Surrogate-model predictions

crystal	symmetry	system	method	result
diamond-cubic Ge	Fd-3m	In replacing a Ge atom next to interstitial C	surrogate HSE06	neutral binding energy 0.93 eV
rutile SnO2	P42/mnm	single O vacancy directly beside the S_O substitutional defect	ML-estimated HSE06	binding energy (positive if they attract) (between neutral defects) 0.32 eV
hexagonal GaN	-	Be on Ga's site next to interstitial O	surrogate HSE06	neutral complex dissociation energy 1.43 eV
monoclinic HfO2	-	first-neighbour pair formed by one Be atom in place of a host Hf atom and Nb on the Hf sublattice	estimated HSE06	binding energy of the pair in charge state +2 0.17 eV